# Machine-learning estimates for materials that may not exist

- Ag3HgPd4 in Cmcm: ML-r2SCAN shear modulus μ 39.4 GPa
- Ba3CaSr6 in P21/m: ML-r2SCAN mean linear CTE at room temperature 19.8 10⁻⁶/K
- elpasolite ErF6NaRb2: ML-r2SCAN hole effective mass 7.9 m_e
- Ca2AsI(10-14)/NaF(100) heterojunction: ML-r2SCAN+rVV10 with HSE06 band edges valence-band edge of the film above that of the substrate 5.84 eV
- CsGaMo2O8 in P2/c: ML-r2SCAN hole effective mass 6.9 m_e
- Ba2ZnMoO6 in Fm-3m, (111) surface: an ML model of the study of adsorption in HSE06 (starting from r2SCAN's structures) E_ads(H) from HSE06 -0.34 eV
- GeMg18S6Se13 in R-3, substitutional F on the Se site (FSe): an ML model of the study of a defect (r2SCAN+rVV10, against HSE06's band edges, with one trapped carrier's self-interaction removed) (remark: further charges may be stable) energy of formation of the defect with the Fermi energy at the gap centre, in the growth limit that favours it 1.37 eV
- Ba3Ga2O9Pd in P-3m1: ML-r2SCAN+U (remark: without LO-TO splitting) highest phonon wavenumber at q = 0 (without LO–TO splitting) 636 cm⁻¹